Dy5Ru2Te2 in Cmcm by ML-r²SCAN => unscreened Drude plasma frequency ħω_p 2.0 eV
Ca2Rh5In2Sb in Pmm2 by ML-r²SCAN => unscreened Drude plasma frequency ħω_p 3.4 eV
Ra2CuTi4Ga3 in P-4m2 by ML-r²SCAN => unscreened Drude plasma frequency ħω_p 1.8 eV
Y3LaMg8 in P-3c1 by ML-r²SCAN => unscreened Drude plasma frequency ħω_p 2.8 eV
Y18Zn3Ga8Ni8 in P4/m by ML-r²SCAN => unscreened Drude plasma frequency ħω_p 1.9 eV
Ba8YSc4GaCu4 in Pmm2 by ML-r²SCAN => unscreened Drude plasma frequency ħω_p 1.6 eV
V2Se3O in P3m1 by ML-r²SCAN+rVV10 => unscreened Drude plasma frequency ħω_p 1.3 eV
Sr7In3Ge6IrPd8 in Ima2 by ML-r²SCAN => unscreened Drude plasma frequency ħω_p 2.9 eV
HfTaCo2 in Fm-3m by ML-r²SCAN => unscreened Drude plasma frequency ħω_p 4.2 eV
Sc2ZnAl2 in C2/m by ML-r²SCAN => unscreened Drude plasma frequency ħω_p 3.0 eV
NiCu3Au4 in C2/m by ML-r²SCAN => unscreened Drude plasma frequency ħω_p 6.5 eV
Mg2Rh4Zr3 in C2/m by ML-r²SCAN => unscreened Drude plasma frequency ħω_p 3.4 eV